Estimates, from a fitted model

It is known that CdCu6SbSe5 has an ML-estimated Debye temperature Θ_D of 180 K.
It is known that SiTe has an ML-estimated hardness of 2.5 gigapascals.